Surrogate-model predictions

* monoclinic HfO2, single S atom replacing O directly beside the Re_Hf substitutional defect: estimated HSE06 binding energy (positive if they attract) (Re_Hf(-2) + S_O(0) → Re_Hf–S_O(-2)) 1.28 eV